Surrogate-model predictions

monoclinic HfO2, complex of a cobalt interstitial and an extra, interstitial oxygen atom | surrogate HSE06 (remark: shallow levels aren't counted) | 0/-1 ionization level above the VBM: 3.4 eV
α-Al2O3, As on Al's site next to Li on Al's site | estimated HSE06 (remark: shallow levels aren't counted) | +2/+1 thermodynamic level below the CBM: 7.57 eV